Output of a DFT surrogate:

According to ML-r²SCAN+rVV10 with HSE06 band edges, the iridium(110)/ML hafnium diselenide junction (remark: this method failed a lab check) has an E_c − E_F at the interface of 0.42 eV.

According to ML-r²SCAN+rVV10 with HSE06 band edges, the iridium(110)/ML platinum disulfide junction (remark: this method failed a lab check) has an E_c − E_F at the interface of 1.27 eV.

At the ML-r²SCAN+rVV10 with HSE06 band edges level, the Ta2Se/ML hafnium diselenide junction (remark: this method failed a lab check) shows an E_c − E_F at the interface of 0.18 eV.

According to ML-r²SCAN+rVV10 with HSE06 band edges, the tantalum carbide (100)/ML WSi2N4 junction (remark: this method failed a lab check) has an E_c − E_F at the interface of 0.39 eV.

At the ML-r²SCAN+rVV10 with HSE06 band edges level, monolayer α-In2Se3 (octahedral In down) on NiAl(110) (remark: this method failed a lab check) shows an E_c − E_F at the interface of -0.15 eV.

According to ML-r²SCAN+rVV10 with HSE06 band edges, monolayer ZrS2 on Sn(101) (remark: this method failed a lab check) has an E_c − E_F at the interface of 0.32 eV.

According to ML-r²SCAN+rVV10 with HSE06 band edges, the rhodium(111)/ML WSSe (S side down) junction (remark: this method failed a lab check) has an E_c − E_F at the interface of 0.80 eV.

At the ML-r²SCAN+rVV10 with HSE06 band edges level, monolayer GeS on NiAl(110) (remark: this method failed a lab check) shows an E_c − E_F at the interface of 1.15 eV.

According to ML-r²SCAN+rVV10 with HSE06 band edges, monolayer WS2 on VN(100) (remark: this method failed a lab check) has an E_c − E_F at the interface of 0.30 eV.

At the ML-r²SCAN+rVV10 with HSE06 band edges level, the tantalum diselenide/ML arsenene junction (remark: this method failed a lab check) shows an E_c − E_F at the interface of 1.68 eV.

At the ML-r²SCAN+rVV10 with HSE06 band edges level, the thallium(10-10)/ML WSSe (Se side down) junction (remark: this method failed a lab check) shows an E_c − E_F at the interface of 0.59 eV.

At the ML-r²SCAN+rVV10 with HSE06 band edges level, the Pt3Sn(111)/ML phosphorene junction (remark: this method failed a lab check) shows an E_c − E_F at the interface of 0.44 eV.

At the ML-r²SCAN+rVV10 with HSE06 band edges level, the nickel(111)/ML antimony telluride junction (remark: this method failed a lab check) shows an E_c − E_F at the interface of -0.26 eV.

At the ML-r²SCAN+rVV10 with HSE06 band edges level, the lead(110)/ML α-In2Se3 (octahedral indium down) junction (remark: this method failed a lab check) shows an E_c − E_F at the interface of -0.51 eV.

According to ML-r²SCAN+rVV10 with HSE06 band edges, the copper(100)/ML germanium selenide junction (remark: this method failed a lab check) has an E_c − E_F at the interface of 0.81 eV.

According to ML-r²SCAN+rVV10 with HSE06 band edges, monolayer MoSe2 on ZrTe2 (remark: this method failed a lab check) has an E_c − E_F at the interface of 1.16 eV.